Estimated by a model fitted to DFT

ML-estimated r²SCAN+rVV10 gives Fm-3m HoTe(100) grown on P6_3/mmc V2AlC(0001) a W_sep of 2.3 J/m2.

ML-estimated r²SCAN+rVV10 predicts that P-421c Pd4Se(001) on Pm-3m NbIr3(110) has a W_sep of 4.9 J/m2.